ML-DFT-r2SCAN predicts that MoIrZn2 (P4mm) has a predicted band gap Eg of 0.00 eV.
ML-r2SCAN+rVV10 with HSE06 band edges gives I-43m Pd16S7(110) on P63/mmc SrCuAs(11-20), fit 3 (remark: this method failed a lab check) an n-type SBH of 0.57 eV.
ML-r2SCAN+U predicts that a neutral Ni-site vacancy (V_Ni) in NbNi3SbO8 (P-31m) (Ni-rich limit) has an E_f of 4.52 eV.
ML-r2SCAN+U+rVV10 predicts that the (20-1) surface of Fe2O(VO3)4 (C2) has a VBM depth below vacuum of 8.22 eV.
an ML model of a dielectric-dependent hybrid + SOC gives a BaHfxTi1−xO3 (x = 0.25)/SrSnxTi1−xO3 (x = 0.25) heterostructure, strained to SrTiO3 (001) (remark: this method failed a lab check) a VBO (BaHf0.25Ti0.75O3 − SrSn0.25Ti0.75O3) of 0.11 eV.
ML-RPBE gives the (113) surface of Th3PaCo4Ge2C6 (Amm2) a DFT (RPBE) adsorption energy for H* of -0.67 eV.
ML-DFT-r2SCAN predicts that NaTlGeS4 (Imma) has a low-frequency dielectric constant of 14.6.
ML-HSEsol predicts that Ga3AlP4 (Pmn21) has an electronic dielectric constant of 8.6.
ML-r2SCAN+U and HSE06 predicts that Sr4Ca3MnO8 (R-3m) has a low-frequency dielectric constant of 28.7.
ML-r2SCAN+U predicts that a (101) slab of titanium dioxide (TiO2) (Pnma) has a VBM depth below vacuum of 8.08 eV.
ML-DFT-r2SCAN predicts that Ca2Tl2O5(100) surface (C2/m) (from the bulk band edges) has a VBM depth below vacuum of 5.37 eV.
ML-DFT-r2SCAN predicts that Pd2Hf3Ge4(100) surface (Pnma) has a workfunction of 4.05 eV.
ML-DFT-r2SCAN gives Be8Ca8HfTi15O48(110) surface (I4mm) a surface formation energy of 1.16 J m-2.
ML-DFT-r2SCAN gives AgPH2Se4 (P1) (at 300 K) a lattice thermal conductivity κ_pure of isotopically pure material of 0.52 W m-1 K-1.
ML-RPBE predicts that Au3IrO(151) surface (Cmcm) has a DFT (RPBE) adsorption energy for H* of -0.43 eV.
ML-r2SCAN+rVV10 predicts that BaPdNpS3(001) surface (P21/m) has a surface formation energy of 0.66 J m-2.
ML-DFT-r2SCAN predicts that ScRh2Au (P4/mmm) has a plasma frequency ωp of 5.18 eV.
ML-r2SCAN+rVV10 gives glassy Ga9Ge14S31Te46 (remark: a learned potential made the glass) a formation energy of -0.17 eV/atom.
ML-r2SCAN, without spin-orbit coupling, over all directions predicts that SrCa3Ce4As8 (P-1) has an electron effective mass of 36 m0.
ML-HSE06 + SOC gives a ZnTe/AlxGa1−xSb (x = 0.6875) heterostructure, strained to InAs (001) (remark: this method failed a lab check) a CBO (Al0.6875Ga0.3125Sb − ZnTe) of -0.12 eV.
ML-DFT-r2SCAN gives Bi2AuF12(1-10) surface (P-1) (from the bulk band edges) a VBM depth below vacuum of 9.34 eV.
ML-DFT-r2SCAN predicts that BiVO4 (I41/a) (remark: without LO-TO splitting) has a highest phonon wavenumber at q = 0 (without LO–TO splitting) of 835 cm⁻¹.
ML-DFT-r2SCAN predicts that the (001) surface of Sc2Rh3Zn2 (C2/m) has a surface formation energy of 1.47 J m-2.
ML-r2SCAN+rVV10 with HSE06 band edges predicts that monolayer α-In2Se3 (tetrahedral In down) on Cu(110) (remark: this method failed a lab check) has an n-type SBH of 0.17 eV.
ML-DFT-r2SCAN predicts that Ba2CuMn2As3 (P63/mmc) (remark: without LO-TO splitting) has a highest phonon wavenumber at q = 0 (without LO–TO splitting) of 236 cm⁻¹.
ML-r2SCAN+rVV10 predicts that R-3m RbLaSe2(10-14) on Fm-3m LaS(100) (remark: this method failed a lab check) has a separation work of 0.82 J m-2.
ML-DFT-r2SCAN predicts that Sn2Te2Ir9Pt3 (Amm2) has a K0 of 139 GPa.
ML-DFT-PBEsol gives MgMo(211) surface (Pm-3m) a workfunction of 3.65 eV.
ML-DFT-r2SCAN gives Ta2Nb28GaFe6Co (P4/mmm) a plasma frequency ωp of 3.34 eV.
ML-DFT-r2SCAN predicts that SrTi2O5 (Pbam) has an electron effective mass of 2.11 m0.
ML-r2SCAN+rVV10 with HSE06 band edges gives WS2 (0001) with a La2TiO5 (001) overlayer a VBO (La2TiO5 − WS2) of -0.67 eV.
ML-r2SCAN+rVV10 gives MgCd4Te5 (I-4) a modulus of elasticity in shear of 13.4 GPa.